Estimated by a model fitted to DFT

The Ti_In substitutional defect and the Be_In substitutional defect on neighbouring sites in bixbyite In2O3 was studied in ML-HSE06, where its binding energy (positive if they attract) (Be_In(0) + Ti_In(+1) → Be_In–Ti_In(+1)) equals 0.19 eV. Within ML-HSE06, the 1NN complex of an extra Li atom between lattice sites with substitutional Si on the Ga site in wurtzite GaN (P63mc) is found to have a complex binding energy with E_F at mid-gap of -0.5 eV. Within estimated HSE06, Cu on B's site next to interstitial Cr in cubic BAs (F-43m) is found to have a binding energy associated with Cu_B(0) + Cr_i(+1) → Cu_B–Cr_i(+1) of 0.95 eV. Within ML-predicted HSE06, hafnium replacing a zinc atom paired with a nickel atom at an interstitial site in zincite (ZnO) is found to have a neutral complex dissociation energy of 0.08 eV.